Machine-learning estimates, not calculations

ML-estimated r2SCAN+rVV10 predicts that Pnma NiSi(001) on Fm-3m Pt(110) has a work of separation of 4.47 J m-2. ML-estimated r2SCAN+rVV10 predicts that TaC(100) on AlInP$_2$(112) [zincblende (110)] (remark: this method failed a lab check: work of separation) has a work of separation of 1.01 J m-2. ML-estimated r2SCAN+rVV10 predicts that P6/mmm TaB2(10-12) on Fm-3m NaI(100) (remark: this method failed a lab check: work of separation) has a work of separation of 0.72 J m-2. ML-estimated r2SCAN+rVV10 gives a film of Sr(001) on SnO2-ended BaSnO$_3$(001) (remark: this method failed a lab check: a work of adhesion's change between two substrates) a work of separation of 2.66 J m-2.